Machine-learning estimates, not calculations

According to estimated r2SCAN+rVV10, an Ir3Si(101) [I4/mcm]/Ca2Sn(100) [Pnma] stack (remark: this method failed a lab check: work of separation) has a work per unit area to separate the interface into two free surfaces of 2.46 J/m2.

At the estimated r2SCAN+rVV10 level, Fddd TiGe2(111) on I4/mmm VNi3(001) shows a work per unit area to separate the interface into two free surfaces of 3.71 J/m2.

At the estimated r2SCAN+rVV10 level, V(110) on B-ended NbB2(0001) (aluminium diboride structure) (remark: this method has passed no lab check, and failed one on pairs that react) shows a reversible work per unit area to separate the interface into two free surfaces of 6.03 J/m2.

According to estimated r2SCAN+rVV10, an In(101) [I4/mmm]/NbP(101) [I4_1md] stack has a work per unit area to separate the interface into two free surfaces of 2.05 J/m2.

According to estimated r2SCAN+rVV10, a TaMoN(001) [P4/nmm]/ZrGe2(001) [Cmcm] stack has a work per unit area to separate the interface into two free surfaces of 1.58 J/m2.

According to estimated r2SCAN+rVV10, R-3m Pt2Te3(0001) on Pm-3m LaMg(100) has a work per unit area to separate the interface into two free surfaces of 1.85 J/m2.

According to estimated r2SCAN+rVV10, Im-3m Fe(110) on C2/m Sc2Si2O7(010) (remark: this method failed a lab check: work of separation) has a work per unit area to separate the interface into two free surfaces of 1.06 J/m2.

At the estimated r2SCAN+rVV10 level, a Fe3Al(110) [Fm-3m]/Mg2Sn(110) [Fm-3m] stack (remark: this method failed a lab check: work of separation) shows a work per unit area to separate the interface into two free surfaces of 1.89 J/m2.

According to estimated r2SCAN+rVV10, a NiAl(110) [Pm-3m]/Ti3Se4(10-10) [P6_3/m] stack has a work per unit area to separate the interface into two free surfaces of 1.4 J/m2.

At the estimated r2SCAN+rVV10 level, a BaHI(001) [P4/nmm]/ScAlN2(110) [Pmc2_1] [wurtzite (10-10)] stack shows a work per unit area to separate the interface into two free surfaces of 0.62 J/m2.

According to estimated r2SCAN+rVV10, a MoP(10-10) [P-6m2]/CoSi2(111) [Fm-3m] stack has a work per unit area to separate the interface into two free surfaces of 2.35 J/m2.

At the estimated r2SCAN+rVV10 level, a TiAl3(112) [I4/mmm]/LuIr2(100) [Fd-3m] stack shows a work per unit area to separate the interface into two free surfaces of 4.46 J/m2.

According to estimated r2SCAN+rVV10, P63/mmc Mo2GaC(10-10) on R-3m CuInO2(01-12) (remark: this method failed a lab check: work of separation) has a work per unit area to separate the interface into two free surfaces of 1.05 J/m2.

At the estimated r2SCAN+rVV10 level, a HoRh(100) [Pm-3m]/Ti(0001) [P6_3/mmc] stack shows a work per unit area to separate the interface into two free surfaces of 4.79 J/m2.

According to estimated r2SCAN+rVV10, Im-3m Fe(111) on Fm-3m Cs2GeF6(111) (remark: this method failed a lab check: work of separation) has a work per unit area to separate the interface into two free surfaces of 0.36 J/m2.

At the estimated r2SCAN+rVV10 level, a Sr2Nb5O9(001) [P4/mmm]/Sr3SnO(100) [Pm-3m] stack shows a work per unit area to separate the interface into two free surfaces of 1.29 J/m2.